Properties predicted by machine learning for real and hypothetical materials (not calculations).

With ML-r2SCAN on a learned potential's paths, we obtain for Sn migration by the vacancy mechanism in La2Ag3Al4Sn [P-4m2] (path: the easiest) a migration barrier of 1.3 eV.
With ML-r2SCAN+rVV10 on a learned potential's paths, we obtain for P_i migration in CdGa2P4Si [No. 121] (path: the easiest) a migration barrier of 0.8 eV.
With ML-r2SCAN+rVV10 on a learned potential's paths, we obtain for vacancy-mediated Se self-diffusion in HfSe2 [No. 164] (ion charge: -2, path: the easiest) a migration barrier of 1.8 eV.
With ML-r2SCAN+rVV10 on a learned potential's paths, we obtain for Te_i migration in Al8As8STe7 [No. 187] (ion charge: 3, path: the easiest) a migration barrier of 0.5 eV.